Properties predicted by machine learning (not first-principles results):

| formula | symmetry | functional | remark | predicted excess of the optical onset over the energy gap [eV] |
|---|---|---|---|---|
| C₁₂H₁₄O₇ | P2₁ | ML-r2SCAN+rVV10 shifted to the HSE06 gap | - | 0.047 |
| TiNaCsO₃ | Cmcm | ML-r2SCAN shifted to the HSE06 gap | - | 0.166 |
| SnGe₂Se₆ | C2/c | ML-r2SCAN+rVV10 shifted to the HSE06 gap | - | 0.177 |
| C₂H₆OI₂ | P-1 | ML-r2SCAN+rVV10 shifted to the HSE06 gap | - | 0.083 |
| ZnMg₁₄CaO₁₆ | P4/mmm | ML-r2SCAN shifted to the HSE06 gap | - | 0.736 |
| FrTl2NbF8 | I-4m2 | ML-r2SCAN shifted to the HSE06 gap | - | 0.068 |
| YGdBr₆ | C2 | ML-r2SCAN+rVV10 shifted to the HSE06 gap | - | 0.197 |
| FeMnSn₃O₇ | I4mm | ML-r2SCAN+U shifted to the HSE06 gap | - | 1.101 |
| CoBH₁₄RuCN₁₈ | C2/c | ML-r2SCAN+rVV10 shifted to the HSE06 gap | - | 0.050 |
| KC₆OF₅ | P-1 | ML-r2SCAN+rVV10 shifted to the HSE06 gap | - | 0.140 |
| TiPa₂Cs₆Se₂Br₁₀O₃ | C2/m | ML-r2SCAN+rVV10 shifted to the HSE06 gap | - | 0.124 |
| C₉H₉BrN₂O₄ | P-1 | ML-r2SCAN+rVV10 shifted to the HSE06 gap | - | 0.064 |
| corundum-type Nb₂Co₄O₉ | - | ML-r2SCAN+U shifted to the HSE06 gap | - | 0.095 |
| Ga₂CuAgSe₄ | I-4 | ML-r2SCAN+rVV10 shifted to the HSE06 gap | - | 0.075 |
| TcRaH₉ | P6₃/mmc | ML-r2SCAN shifted to the HSE06 gap | - | 0.418 |
| CsRbIn2I8 | R-3 | ML-r2SCAN+rVV10 shifted to the HSE06 gap | - | 0.044 |
| Sc₂Ge₂S₅ | P2₁/c | ML-r2SCAN shifted to the HSE06 gap | - | 0.310 |
| Fr4BrCl3 | Pmmm | ML-r2SCAN+rVV10 shifted to the HSE06 gap | - | 0.134 |
| KAl₃H₂As₄O₁₆ | C2/c | ML-r2SCAN+U shifted to the HSE06 gap | - | 0.600 |
| PdRb₂FrF₅ | P4/mbm | ML-r2SCAN shifted to the HSE06 gap | - | 0.111 |
| RuSrF₆ | R-3m | ML-r2SCAN shifted to the HSE06 gap | - | 0.118 |
| Cr₂PrLaO₆ | Pmc2₁ | ML-r2SCAN+rVV10 shifted to the HSE06 gap | 4f levels left out | 0.210 |
| Ba₂SrB₂O₆ | R-3m | ML-r2SCAN shifted to the HSE06 gap | - | 0.947 |
| HgCuMn₂Ti₄O₁₄ | P4₂/mnm | ML-r2SCAN shifted to the HSE06 gap | - | 0.187 |